Neither calculated nor measured, every value below is a machine-learned model's estimate of what the named method would find. Some random noise has been added.

The estimated r2SCAN+rVV10 prediction for the interfacial work of separation of Ni(111) in contact with cubic perovskite-type KTaO3(110) across an interface containing 0.17 ML of O (remark: this method failed a lab check: a work of adhesion's change between two substrates) is about 1.5 J/m2.
If estimated r2SCAN is used for AgMg(110)/aluminium diboride-type ScB2(10-11) with O at 2.4 atoms per nm² between film and substrate (remark: not checked against measurements), the resulting impurity-modified work of separation is 1.5 J/m2.
For the relaxed separation work (lower of the values for leaving the impurity on the film or on the substrate) of an overlayer of RuAl(110) on YAlO3(100) (orthorhombic perovskite structure) with F at a coverage of 0.58 ML at the buried interface (remark: not checked against measurements), estimated r2SCAN yields about 1.3 J/m².
For the Na(110)/B-ended TiB2(0001) (aluminium diboride structure) interface after the addition of H at 2.8 atoms per nm² (remark: not checked against measurements), the relaxed work of separation expected from estimated r2SCAN is 1.7 J/m².
Entry for a film of Pb(111) on La2SiO5(100) (X1 oxyorthosilicate structure) with Mn impurities at 2.9e14 cm⁻² at the interface (remark: not checked against measurements): estimated r2SCAN interfacial work of separation (both surfaces relaxed, impurity retained by the one that binds it more strongly) = about 0.46 J/m².
Density functional theory with estimated r2SCAN puts the interfacial work of separation for the Ga(010)/MgF2(110) (rutile structure) interface with an amount of F equivalent to 1.25 ML (remark: not checked against measurements) at about 0.76 J/m2.
Note on polar orthorhombic hafnia-type ZrO2(210) covered first with 9.5e14 atoms/cm² of S and then with Pd(111) (remark: not checked against measurements): relaxed interfacial work of separation with estimated r2SCAN is 0.19 J/m2.
Turning to W(110) in contact with Ta-ended tungsten carbide-type TaN(10-12) across an interface containing Zr at a coverage of 1/4 ML (remark: this method has passed no lab check, and failed one on pairs that react), the estimated r2SCAN+rVV10 relaxed film-substrate work of separation amounts to 4.6 J/m².
Applied to the W(110)-on-Nb2O5(111) (B-type pentoxide structure) interface carrying 11.9 atoms of H per square nanometre (remark: not checked against measurements), estimated r2SCAN gives the relaxed work of adhesion as 0.3 J/m².
Our estimated r2SCAN+rVV10 estimate of the interfacial work of separation for Zn(0001) in contact with rutile-type TiO2(110) across an interface containing Cl at a dose of 1.0e15 cm^-2 (remark: this method failed a lab check: a work of adhesion's change between two substrates) is about 0.8 J/m2.
With exchange and correlation described by estimated r2SCAN, the work of separation (relaxed separated slabs minus the joined interface, per unit area, with the impurity on its preferred side) for the Cr(110)/rock salt-type NaF(001) stack with 1.1e15 O atoms per square centimetre between the layers (remark: not checked against measurements) is 0.3 J/m².
In the case of ZrO2(101) (tetragonal zirconia structure) coated with Ta(110), with O at an areal density of 10.3 nm^-2 at the boundary (remark: not checked against measurements), the work of separation from estimated r2SCAN is about 1.2 J/m2.
